Surrogate-model predictions

Within ML-estimated HSE06, B replacing a C atom paired with S at a C site in 3C-SiC [F-43m] is found to have an energy lowering upon pairing, B_C(-1) + S_C(+2) → B_C–S_C(+1) of 0.95 eV.